* BCCaFe (P4/nmm): ML-DFT (r2SCAN) solar absorptance at zero transmittance 52.7 %